Estimates, from a fitted model

For each compound: ML-estimated electrical resistivity [μΩ cm]; ML-estimated bulk modulus [GPa]; ML-estimated Debye temperature [kelvin]; ML-estimated heat of formation [eV/atom]
Re0.94Ru0.06O3 16, 170, 361, -1.54
CrCeAs3 200, 90, 275, -0.80
PrInB2Os2 80, 170, 330, -0.38
PrB2Rh2N 80, 210, 379, -0.82
NPbZn3 120, 71, 196, 0.10
Co4B3 55, 260, 618, -0.29
Pd2LaSb 80, 90, 192, -0.96
WLu 39, 120, 207, 0.11